Calculated results with some random noise added

Formula, System, Functional, Remark, E_bind for (C_{O}-C_{O})^{8+} formed from C_{O}^{4+} + C_{O}^{4+} (isolated defects minus complex) [eV]
baddeleyite-type hafnium oxide, complex of carbon at the oxygen position and carbon at the oxygen position, approximate HSE06, C_O–C_O(+8) may not be converged; the host may rearrange around C_O–C_O(+8); a level of C_O–C_O may be missing, -2.45